Surrogate-model predictions (not simulated directly)

We ran ML-r²SCAN+rVV10 with HSE06 band edges on CuZn(110) on GaN(11−20) (wurtzite structure) and found that its n-SBH is 1.37 eV.